Estimates, from a fitted model

# ML-estimated fundamental band gap [eV]; ML-estimated melting temperature [K]; ML-estimated optical dielectric constant; ML-estimated incompressibility [gigapascals]
NaInSn0.6Si0.4S4 is 2.78 980 4.6 23.8
Cs2 Ge2 Se6 Zr1 is 1.64 1100 5.8 20.4
B4 N4 Ni1 O1 is 3.11 1600 3.7 125
Cu1 In1 Mg2 Se4 is 1.82 1300 5.6 53
K4 Mg9 S6 Se7 Sn1 is 2.97 1300 4.0 31.7
Bi₂O₁.₂Se₁.₈ is 0.63 1000 18 65
La4 Se6 Si3 Te6 is 1.58 1300 8.0 41.9
S4 Yb2 Zn1 is 2.57 1700 5.4 73
Ba1 Pr2 Se4 is 2.13 1800 7.1 55
Ba3Gd2As4S16 is 2.57 1100 5.4 32.3
AgBi₀.₈Y₀.₂SeO is 1.05 1200 11 72
Ag2 S4 Sn1 Tl2 is 1.89 840 7.3 26.5
O8 Ti1 W2 [P2₁3] is 3.52 1600 3.6 82
AlTl3S6 is 1.86 790 6.5 23.5
CuBiSCl₁.₉₈Br₀.₀₂ is 1.28 810 7.5 43.3
Ga1 Se3 Tl4 is 0.90 820 11 23.1
SiS₀.₇₂Se₁.₂₈ [P6₃/mmc] is 2.49 860 4.7 13.0
KYGeO4 is 5.38 1700 3.0 80
Na2SeWO6 is 4.34 950 3.2 40.0
K3 Se20 Sn7 Tb3 is 1.50 1100 6.8 23.3
Li1 Nd1 Se2 is 2.43 1600 6.1 42.5
CeCoTe5 is 0.27 1200 17 43.1
GeSe0.4Te0.6 is 0.60 850 26 40.4
H2PtO3 is 2.43 850 5.5 109
Zn₀.₆₆Cd₀.₃₄Se is 2.25 1500 6.0 60
Cd1 H2 is 3.41 450 5.2 28.4
As1 Ba1 Li1 is 1.31 1400 8 37.2
Ga₀.₈₃₂Al₀.₁₆₈As₀.₂₅P₀.₇₅ is 2.19 1600 9 82
Ag1 Sb1 Se1 Sn1 is 0.41 820 17 46.2
Ag2 K1 Nb1 S4 is 2.36 1000 5.1 24.0
Ba3Y1.2Sc0.8O6 is 4.35 2100 3.9 98
K1 Lu1 Se2 is 3.28 1700 5.0 42.0